Surrogate-model predictions

surrogate HSE06 gives B on Hf's site next to interstitial Co in polar orthorhombic HfO2 (remark: shallow levels aren't counted) a position of the +2/+1 level above the VBM of 2.1 eV.

ML-HSE06 gives one Be atom in place of a host Si atom and an interstitial C atom side by side in β-Si3N4 a complex binding energy, Be_Si(-2) + C_i(-2) → Be_Si–C_i(-4) of -1.6 eV.

estimated r2SCAN predicts that interstitially diffusing N carrying total charge 0 in zinc-blende CdTe has a long-range migration barrier of 0.82 eV.

estimated HSE06 predicts that the first-neighbour pair formed by the Sr_Zr substitutional defect and substitutional W on the Zr site in monoclinic ZrO2 (space group P21/c) (remark: shallow levels aren't counted) has a (+3/+2) level measured from the valence band maximum of 0.27 eV.

ML-predicted HSE06 gives F on N's site next to Ta on Ga's site in wurtzite GaN (space group P63mc) (remark: shallow levels aren't counted) a +4/+2 thermodynamic level (from VBM) of 1.36 eV.

surrogate HSE06 gives a nearest-neighbor pair of a F_i interstitial and a Ge atom occupying an Al site in corundum (Al2O3) (remark: shallow levels aren't counted) a +2/+1 thermodynamic level below the CBM of 7.83 eV.

ML-estimated HSE06 gives Sc substituting for Al paired with the Zr_Al substitutional defect at nearest-neighbour distance in wurtzite AlN a reaction energy gain for Sc_Al(0) + Zr_Al(0) → Sc_Al–Zr_Al(0) of 0.35 eV.

ML-predicted HSE06 gives K on B's site next to S on N's site in cubic BN a binding energy of the complex formed via K_B(0) + S_N(+1) → K_B–S_N(+1) of 1.29 eV.

surrogate HSE06 predicts that Cl occupying one C site directly beside Bi at a site normally held by C in 4H-SiC has a pair binding energy at total charge +1 of 0.59 eV.

estimated HSE06 predicts that the Ti_In-Zn_In complex in zinc-blende InP (space group F-43m) has a binding energy (positive if they attract) (Ti_In(+1) + Zn_In(-1) → Ti_In–Zn_In(0)) of 0.31 eV.

ML-predicted HSE06 gives a single Mn atom replacing La directly beside the Si-on-La substitution in hexagonal La2O3 (remark: shallow levels aren't counted) a E(0/-1) − E_VBM of 3.81 eV.

ML-HSE06 gives the 1NN complex of the Ga_O substitutional defect with an interstitial Co atom in Hf0.5Zr0.5O2 in hafnia's polar orthorhombic form, with Hf and Zr in alternate (001) planes a binding energy (positive if they attract) (Ga_O(+5) + Co_i(+2) → Ga_O–Co_i(+7)) of -1.1 eV.